Estimates for ideal, clean interfaces

estimated r2SCAN+rVV10 run on P4/mmm PdHg(111) on Fm-3m Cu(111) finished: work of separation = 2.61 J/m^2
estimated r2SCAN+rVV10 run on YCu5(10-10) (P6/mmm)/SnSe2(0001) (P-3m1) (remark: this method failed a lab check: work of separation) finished: work of separation = 2.93 J/m^2